Approximate values: calculated results with some random noise added.

Next is the vacancy–Mg complex (V_Ga–Mg_Ga) in zinc-blende GaP (F-43m, no. 216) (remark: Mg_Ga–v_Ga can rearrange into a lower defect), where approximate r²SCAN puts the trap level E_t − E_v (2−/3−) at 1.17 eV.
If you need the trap level E_t − E_v (0/1−) for the Zr–Si complex (Zr_Hf–Si_Hf) in o-HfO2 (Pca21, no. 29), approximate PBE0 gives 4.76 eV.
The table lists the approximate HSE06 trap level E_t − E_v (1+/0) for Sc on Ga's site next to a vacancy of N in wurtzite GaN (P63mc) as about 2.8 eV.
This section concerns the Sr–N complex (Sr_Hf–N_O) in ordered Hf0.5Zr0.5O2 (Pc, no. 7, atomically ordered alloy), whose trap level E_t − E_v (0/1−) in approximate HSE06 is 2.45 eV.
Based on approximate r²SCAN, the trap level E_t − E_v (1+/0) for the vacancy–C complex (V_N–C_Ga) in wurtzite GaN (P63mc, no. 186) (remark: C_Ga–v_N can rearrange into a lower defect) is estimated at 2.25 eV.
For the H–Sc complex (H_i–Sc_Hf) in ordered Hf0.5Zr0.5O2 (Pc, no. 7, atomically ordered alloy), we find the approximate HSE06 trap level E_t − E_v (0/2−) to be 4.01 eV.
For a system consisting of the B–B complex (B_Mg–B_Mg) in MgO (Fm-3m, no. 225), the approximate r²SCAN trap level E_t − E_v (0/1−) is about 5.19 eV.
Estimated trap level E_t − E_v (7+/6+) for N on O's site next to a vacancy of O in HfSiO4 (I41/amd) (remark: the host may rearrange around N_O–v_O(+7); N_O–v_O(+7) may not be converged; the host may rearrange around N_O–v_O(+6); N_O–v_O(+6) may not be converged) (approximate PBE0): 0.98 eV.
